Surrogate-model predictions (not first-principles results).

crystal  symmetry  case  functional  E<sub>vac</sub> − E<sub>F</sub> [eV]
NbInO<sub>2</sub>  No. 187  (10-11) face  ML-r2SCAN+rVV10  3.95
V<sub>3</sub>Si<sub>5</sub>As  No. 5  (20-1) face  ML-r2SCAN+rVV10  4.48
GaZnHf  No. 12  (110) face  ML-r2SCAN+rVV10  4.53
PdTa<sub>2</sub>S<sub>6</sub>  No. 12  (20-1) face  ML-r2SCAN+rVV10  5.77
A15 PtTa<sub>3</sub>  -  (211) face  ML-DFT-r2SCAN  4.13
Sc2CuRhGe2  P21/m  (100) surface  ML-DFT-r2SCAN  2.95
CuBaC  No. 166  (01-15) face  ML-r2SCAN+rVV10  2.38
Sc<sub>6</sub>Ba<sub>2</sub>Te<sub>9</sub>  No. 189  (10-10) face  ML-r2SCAN+rVV10  3.57
Sc6GeP2Se3  C2/m  (20-1) surface  ML-DFT-r2SCAN  3.44
Ge<sub>3</sub>Nb<sub>5</sub>O<sub>15</sub>  No. 127  (001) face  ML-DFT-r2SCAN  4.63
WIrTe<sub>4</sub>  No. 10  (201) face  ML-DFT-r2SCAN  4.85
AlTaNi<sub>2</sub>  No. 194  (11-23) face  ML-DFT-r2SCAN  4.32